SiSb2Te in R3m was studied in ML-r²SCAN+rVV10, where its modulus of elasticity in tension equals 51 GPa.
Within ML-r²SCAN+U, CuPtO3 in C2/m is found to have a modulus of elasticity in tension of 115 GPa.
Within ML-r²SCAN, VSi2Ge2Mo8Br3 in Pm is found to have a modulus of elasticity in tension of 87 GPa.
Li2BaSnSe4 in P-42m was studied in ML-r²SCAN+rVV10, where its modulus of elasticity in tension equals 44.4 GPa.
Ti2NiBeSb2 in R3m was studied in ML-r²SCAN, where its modulus of elasticity in tension equals 180 GPa.
Within ML-r²SCAN+rVV10, Ba8Cd7NiC16O48 in R-3 is found to have a modulus of elasticity in tension of 82 GPa.
Zn3La2P4 in Pnnm was studied in ML-r²SCAN, where its modulus of elasticity in tension equals 109 GPa.
Within ML-r²SCAN+rVV10, C9H11ClN4 in P-1 is found to have a modulus of elasticity in tension of 12.4 GPa.
Within ML-r²SCAN, magnesium selenide in Fm-3m is found to have a modulus of elasticity in tension of 113 GPa.
La12Zr3RuO24 in R-3 was studied in ML-r²SCAN, where its modulus of elasticity in tension equals 132 GPa.
CoScW2O8 in P2/c was studied in ML-r²SCAN, where its modulus of elasticity in tension equals 173 GPa.
K2Fe2PbO3(PO4)2 in P-1 was studied in ML-r²SCAN+U, where its modulus of elasticity in tension equals 71 GPa.